# Values estimated by a neural network for materials that may not exist (not simulated directly)

rhombohedral Sr2Pt3O8 in R-3m, rhombohedral
functional: ML-DFT-r2SCAN
electronic permittivity: 5.31

SrCr2Ni2F16 in Ccce
functional: ML-DFT-HSE06
electronic permittivity: 2.66

CuGaO2 in P1
functional: ML-HSE06, on the structure from r²SCAN
electronic permittivity in HSE06: 4.25

trigonal Nb3PoBr3P4 in P3m1, trigonal
functional: ML-DFT-r2SCAN
electronic permittivity by r2SCAN: 10.5

Ag2Mg2SiO5 in P21/c
functional: ML-DFT-HSE06
electronic permittivity: 3.53

trigonal CaRhIO6 in P-31c, trigonal
functional: ML-DFT-r2SCAN
electronic permittivity by r2SCAN: 4.38

rhombohedral Ho2Sc3V6Ag3Te12S4 in R3m, rhombohedral
functional: ML-r²SCAN and r²SCAN+rVV10
electronic permittivity: 12.4

rhombohedral AgErS2 in R-3m, rhombohedral
functional: ML-DFT-HSE06
electronic permittivity: 5.80

LaV(PO4)2 in C2
functional: ML-HSE06, on the structure from r²SCAN+U
electronic permittivity in HSE06: 3.19

orthorhombic UO2Br in Cmcm, orthorhombic
functional: ML-r²SCAN+rVV10 and HSE06
electronic permittivity: 4.45

monoclinic TaGaSiO6 in P21, monoclinic
functional: ML-DFT-r2SCAN
electronic permittivity: 4.11

orthorhombic Ag2RhF5 in Cmcm, orthorhombic
functional: ML-DFT-HSE06
electronic permittivity: 2.94

tetragonal KIn3Sb4As4F22 in I4/m, tetragonal
functional: ML-r²SCAN and r²SCAN+rVV10
electronic permittivity: 3.02

Sm2CeO5 in Cmcm
functional: ML-PBE0
electronic permittivity: 3.79

trigonal Ba3P6O6Sc8 in P-3, trigonal
functional: ML-DFT-HSE06
electronic permittivity: 7.48

monoclinic Ca2MoTeO8 in P2, monoclinic
functional: ML-DFT-r2SCAN
electronic permittivity by r2SCAN: 3.74

SrBrF in P212121
functional: ML-DFT-r2SCAN
electronic permittivity: 2.87

trigonal Ca6N3I2Br in P-3m1, trigonal
functional: ML-DFT-r2SCAN
electronic permittivity: 4.92

cubic MgMo2O7 in Pa-3, cubic
functional: ML-DFT-r2SCAN
electronic permittivity by r2SCAN: 2.77

orthorhombic AgAlTe2 in Pmc21, orthorhombic
functional: ML-DFT-r2SCAN
electronic permittivity by r2SCAN: 7.66

tetragonal La3In3Ga10O24 in P-4, tetragonal
functional: ML-DFT-HSE06
electronic permittivity: 3.67

BaCaZnAsP in Cmc21
functional: ML-DFT-r2SCAN
electronic permittivity: 9.0

cubic K2Mg2(SO4)3 in P213, cubic
functional: ML-DFT-HSE06
electronic permittivity: 2.29

tetragonal MgBeSi2P4 in I-4, tetragonal
functional: ML-DFT-HSE06
electronic permittivity: 8.1